Estimates for ideal, clean interfaces

ML-r2SCAN+rVV10 gives a film of Pnma Sr2Sn(100) on Cmc21 Ca3Ti2O7(110) a work of interfacial separation of 1.16 J m-2.
ML-r2SCAN+rVV10 gives a film of P63/mmc MnAs(10-10) on Pm-3m VIr3(100) a work of interfacial separation of 3.52 J m-2.
ML-r2SCAN+rVV10 predicts that a film of P6422 TaSi2(10-10) on Pbam Y4C5(010) has a work of interfacial separation of 3.65 J m-2.
ML-r2SCAN+rVV10 gives a film of P63/mmc Ti(10-11) on Pm-3m TbHg(111) a work of interfacial separation of 2.98 J m-2.
ML-r2SCAN+rVV10 predicts that a film of P63/mmc MoTe2(0001) on Fm-3m SnF3(111) has a work of interfacial separation of 0.16 J m-2.
ML-r2SCAN+rVV10 gives a film of Fd-3m ZnCr2O4(100) on Cmcm BaZnOS(010) a work of interfacial separation of 1.13 J m-2.
ML-r2SCAN+rVV10 predicts that a film of Pm-3m TiRe(100) on P6/mmm SrPd5(0001) has a work of interfacial separation of 4.66 J m-2.
ML-r2SCAN+rVV10 predicts that a film of C2/m Ni3Sn4(100) on Fm-3m Cu(110) has a work of interfacial separation of 2.74 J m-2.
ML-r2SCAN+rVV10 gives a film of P63/mmc Ti2AlC(0001) on Pm-3m Ti3AlN(111) a work of interfacial separation of 5.12 J m-2.
ML-r2SCAN+rVV10 gives a film of Pnma Ni3B(010) on Pnma NiSi(011) a work of interfacial separation of 4.33 J m-2.
ML-r2SCAN+rVV10 gives La(111)/RuSi(110) (remark: this method has passed no lab check, and failed one on pairs that react) a work of separation (WoS) of 2.74 J m-2.
ML-r2SCAN+rVV10 gives a film of Pm-3m CuAu3(111) on P4/nmm BiOI(001) (remark: this method failed a lab check: work of separation) a work of interfacial separation of 0.44 J m-2.
ML-r2SCAN+rVV10 gives Pm-3m BaMoO3(110) on P63/mmc AgAlO2(10-10) (remark: this method failed a lab check: work of separation) a work of interfacial separation of 0.95 J m-2.
ML-r2SCAN+rVV10 predicts that a film of Fm-3m InTe(100) on P63/mmc Ru(0001) has a work of interfacial separation of 2.1 J m-2.
ML-r2SCAN+rVV10 gives a film of P6/mmm HfB2(0001) on Pbcn W2C(010) a work of interfacial separation of 5.62 J m-2.
ML-r2SCAN+rVV10 gives a film of P63/m Nb3S4(10-10) on Pmmn RuB2(110) a work of interfacial separation of 2.17 J m-2.
ML-r2SCAN+rVV10 predicts that a film of Pm-3n Nb3Ge(100) on Fm-3m Xe(111) (remark: this method failed a lab check: work of separation) has a work of interfacial separation of 0.24 J m-2.
ML-r2SCAN+rVV10 predicts that a film of P-62m TaN(10-11) on Pm-3m VTc(100) has a work of interfacial separation of 4.78 J m-2.
ML-r2SCAN+rVV10 predicts that a film of Cmcm HfGe2(010) on Fd-3m LaRh2(110) has a work of interfacial separation of 3.45 J m-2.
ML-r2SCAN+rVV10 gives Os(0001)/VC(110) (remark: this method has passed no lab check, and failed one on pairs that react) a work of separation (WoS) of 5.44 J m-2.
ML-r2SCAN+rVV10 gives Fm-3m NbN(100) on P42/mnm NiF2(100) (remark: this method failed a lab check: work of separation) a work of interfacial separation of 1.25 J m-2.
ML-r2SCAN+rVV10 predicts that a film of P4/mmm FePd(001) on Fd-3m LaMg2(111) has a work of interfacial separation of 3.18 J m-2.
ML-r2SCAN+rVV10 gives a film of C2/m Ta2Te3(20-1) on Fm-3m Co2MnGa(110) a work of interfacial separation of 1.12 J m-2.
ML-r2SCAN+rVV10 gives Nb(110)/MoB2(01−12) (remark: this method has passed no lab check, and failed one on pairs that react) a work of separation (WoS) of 5.04 J m-2.